According to ML-r2SCAN+rVV10, amorphous (Si0.52Te0.24Ti0.24)O2 (remark: a learned potential made the glass) has an elastic modulus of 60 GPa. According to ML-r2SCAN+rVV10, amorphous Ge-Se-As (29 at.% Se and 24 at.% As, balance Ge) (remark: a learned potential made the glass) has an elastic modulus of 41 GPa. At the ML-r2SCAN+rVV10 level, amorphous In-Sb-Te (31 at.% Sb and 28 at.% Te, balance In) (remark: a learned potential made the glass) shows an elastic modulus of 34 GPa. At the ML-r2SCAN+rVV10 level, amorphous Al46P21Zr21Sr12 oxide (remark: a learned potential made the glass) shows an elastic modulus of 93 GPa. At the ML-r2SCAN meta-GGA level, amorphous Zr-B-Sc (17 at.% B and 6 at.% Sc, balance Zr) (remark: a learned potential made the glass; the modulus is about 15% above a fully relaxed glass's) shows an elastic modulus of 78 GPa. According to ML-r2SCAN+rVV10, amorphous S69Ga14Zn9B8 oxide (remark: a learned potential made the glass) has an elastic modulus of 45 GPa. According to ML-r2SCAN+rVV10, amorphous Zr52Fe24Hf18Ta6 oxide (remark: a learned potential made the glass) has an elastic modulus of 128 GPa. According to ML-r2SCAN+rVV10, amorphous Si0.806C0.194:H (7 at.% H, density 2.420 g/cm³) (remark: a learned potential made the glass) has an elastic modulus of 138 GPa. According to ML-r2SCAN+rVV10, amorphous Si-In-Al-O (cation ratio Si:In:Al = 43:42:15) (remark: a learned potential made the glass) has an elastic modulus of 89 GPa. According to ML-r2SCAN meta-GGA, amorphous Sc39Co44B17 (remark: a learned potential made the glass; the modulus is about 15% above a fully relaxed glass's) has an elastic modulus of 101 GPa. According to ML-r2SCAN meta-GGA, amorphous Zr-Ti-Al (33 at.% Ti and 15 at.% Al, balance Zr) (remark: a learned potential made the glass; the modulus is about 15% above a fully relaxed glass's) has an elastic modulus of 83 GPa. At the ML-r2SCAN+rVV10 level, amorphous Si-In-Hf-Zn-O (cation ratio Si:In:Hf:Zn = 32:28:22:18) (remark: a learned potential made the glass) shows an elastic modulus of 98 GPa.